{"formula": "Sn(100)–rock salt-type CaO(110) interface", "xc": "ML-r²SCAN+rVV10 with HSE06 band edges", "n-type barrier height [eV]": 1.8}
{"formula": "Cr2N", "sg": "P-3m1", "case": "(10-10) surface", "xc": "ML-r²SCAN", "work function Φ [eV]": 4.1}
{"formula": "NbNa3O4", "sg": "C2/c", "xc": "ML-r²SCAN", "me* [m₀]": 3}
{"formula": "CdSnAs2(110) (I-42d)/ZrSe3(001) (P2_1/m) heterojunction, lattice match 2", "xc": "ML-r²SCAN+rVV10 with HSE06 band edges", "valence band offset (CdSnAs2 relative to ZrSe3) [eV]": 0.6}
{"formula": "Zr", "sg": "P6_3/mmc", "case": "dilute solid solution of silicon", "xc": "ML-r²SCAN", "solution energy relative to the elemental solute [eV]": -1.0}
{"formula": "MgIn2Se3", "sg": "P3m1", "xc": "ML-r²SCAN", "me* [m₀]": 0.15}
{"formula": "CuNaK2H4", "sg": "Fddd", "xc": "ML-r²SCAN", "effective mass of holes [m₀]": 4}
{"formula": "SnMgP2", "sg": "I-42d", "case": "Al on the Mg site", "xc": "ML-r²SCAN with HSE06 band edges", "remark": "further charges may be stable", "charge-state transition level (+/0) referenced to the VBM [eV]": 2.0}
{"formula": "ZrSc2O5", "sg": "Pnma", "xc": "ML-GW (G0W0@r²SCAN)", "estimated bandgap energy [eV]": 4.9}
{"formula": "Ti30TaC31", "sg": "R-3", "xc": "ML-r²SCAN", "modulus of rigidity (G) [GPa]": 198}
{"formula": "glassy Se0.34S0.3In0.23Ba0.13", "xc": "ML-r²SCAN+rVV10", "remark": "a learned potential made the glass", "ρ [g cm⁻³]": 4.8}
{"formula": "Tl3IBr2", "sg": "P-3m1", "xc": "ML-r²SCAN+rVV10", "estimated bandgap energy [eV]": 2.2}
{"formula": "Ni3Co4Ga2Ta6Sr2", "sg": "I-4", "xc": "ML-r²SCAN", "plasma energy ħω_p [eV]": 1.6}
{"formula": "CaAl2As2", "sg": "P21/c", "case": "(010) surface", "xc": "ML-RPBE", "ΔE_C (RPBE) [eV]": 3.7}
{"formula": "AlPt2Sr", "sg": "Pnma", "case": "(100) face", "xc": "an ML model of the study of adsorption in HSE06 (starting from r²SCAN's structures)", "E_ads(H) from HSE06 [eV]": -0.5}
{"formula": "Nb2SrO6", "sg": "Pnma", "xc": "ML-r²SCANh", "ε∞": 4.5}